{"formula": "Pd5Zn6", "sg": "Immm", "xc": "ML-HSE06", "estimated VBM–CBM gap [eV]": 0.0}